# Learned estimates of DFT results for real and hypothetical materials (not simulated directly)

Calculations on Na2Li2Pa3SbO12 [Cm] (at a temperature of 300 K) with ML-r²SCAN yield an upper cut-off frequency enclosing 50% of the integrated spectral thermal conductivity κ(ω) of 46.0 cm⁻¹.
Calculations on Ba2V3O9 [P21] (at a temperature of 300 K) with ML-r²SCAN+U yield an upper cut-off frequency enclosing 50% of the integrated spectral thermal conductivity κ(ω) of 48.0 cm⁻¹.